Estimates for ideal, clean interfaces

| compound | method | remark | interface separation energy [J/m2] |
|---|---|---|---|
| hexagonal niobium gallium carbide (0001) on tetragonal cobalt distannide (100) | ML-r²SCAN+rVV10 | - | 3.03 |
| cubic bismuth ruthenate (100) on rhombohedral boron suboxide (01-12) | ML-r²SCAN+rVV10 | this method failed a lab check: work of separation | 3.63 |